magnesium cyanamide (MgCN2) (space group No. 166), Mg_N by ML-HSE06 (remark: further charges may be stable) → acceptor ionization energy (0/−1) 3.69 eV
AgCd2InS4 (space group I-42m), N on S's site by ML-HSE06 (remark: further charges may be stable) → acceptor ionization energy (0/−1) 0.62 eV
RbZrS2F (space group No. 11), Nb_Zr by ML-r2SCAN with HSE06 band edges (remark: further charges may be stable) → acceptor ionization energy (0/−1) 2.48 eV
Mg2ZnSeS2 (space group No. 36), Ni_Mg by ML-HSE06 (remark: further charges may be stable) → acceptor ionization energy (0/−1) 2.64 eV
Na2As3PdAu (space group P21), interstitial Au by ML-r2SCAN with HSE06 band edges (remark: further charges may be stable) → acceptor ionization energy (0/−1) 0.63 eV
aluminium phosphate (AlPO4) (space group No. 152), F_O by ML-r2SCAN with HSE06 band edges (remark: further charges may be stable) → acceptor ionization energy (0/−1) 4.74 eV
AgScO2 (space group No. 166), N_O by ML-r2SCAN with HSE06 band edges (remark: further charges may be stable) → acceptor ionization energy (0/−1) 1.14 eV
Mg2GeSe4 (space group No. 62), Al_Ge by ML-r2SCAN with HSE06 band edges (remark: further charges may be stable) → acceptor ionization energy (0/−1) 0.39 eV
SrIn2Cl4 (space group No. 12), Va_Cl by ML-r2SCAN+rVV10 with HSE06 band edges (remark: further charges may be stable) → acceptor ionization energy (0/−1) 2.47 eV
Li2CO2 (space group I4/mmm), O vacancy by ML-r2SCAN with HSE06 band edges (remark: further charges may be stable) → acceptor ionization energy (0/−1) 5.53 eV
Cu2GaAlSe2Te2 (space group No. 5), As_Se by ML-HSE06 (remark: further charges may be stable) → acceptor ionization energy (0/−1) 0.24 eV
CuBSe2 (space group No. 33), Cr_Cu by ML-r2SCAN with HSE06 band edges (remark: further charges may be stable) → acceptor ionization energy (0/−1) 1.80 eV
lithium orthoborate (Li3BO3) (space group No. 14), vanadium-for-Li substitution by ML-HSE06 (remark: further charges may be stable) → acceptor ionization energy (0/−1) 6.02 eV
Ge(SeO3)2 (space group No. 205), Mn_Ge by ML-HSE06 (remark: further charges may be stable) → acceptor ionization energy (0/−1) 3.19 eV
BaB2Se4 (space group No. 66), K_Ba by ML-r2SCAN+rVV10 with HSE06 band edges (remark: further charges may be stable) → acceptor ionization energy (0/−1) 0.32 eV
La2GeSe4 (space group Fd-3m), Ge on Se's site by ML-r2SCAN+rVV10 with HSE06 band edges (remark: further charges may be stable) → acceptor ionization energy (0/−1) 0.96 eV
In3AlP4 (space group No. 215), Ca_In by ML-r2SCAN with HSE06 band edges (remark: further charges may be stable) → acceptor ionization energy (0/−1) 0.18 eV
Na5In2SbTe4S4 (space group No. 3), Ge_Sb by ML-r2SCAN with HSE06 band edges (remark: further charges may be stable) → acceptor ionization energy (0/−1) 0.62 eV
La3Ga3Cr2O12 (space group No. 230), Va_La by ML-r2SCAN with HSE06 band edges (remark: further charges may be stable) → acceptor ionization energy (0/−1) 1.07 eV
Ba5Mo3S3O20 (space group No. 186), Va_O by ML-HSE06 (remark: further charges may be stable) → acceptor ionization energy (0/−1) 3.52 eV
vanadium(V) oxide (V2O5) (space group No. 15), Si_V by ML-r2SCAN with HSE06 band edges (remark: further charges may be stable) → acceptor ionization energy (0/−1) 0.92 eV
MgZnGe2P4 (space group No. 82), Fe_Zn by ML-r2SCAN+rVV10 with HSE06 band edges (remark: further charges may be stable) → acceptor ionization energy (0/−1) 1.47 eV
Ba2ZnAs2 (space group No. 72), Dy_As by ML-r2SCAN with HSE06 band edges (remark: further charges may be stable; 4f levels left out) → acceptor ionization energy (0/−1) 0.81 eV
Ca8Ge7MoO24 (space group No. 2), Ni_Ge by ML-r2SCAN with HSE06 band edges (remark: further charges may be stable) → acceptor ionization energy (0/−1) 0.95 eV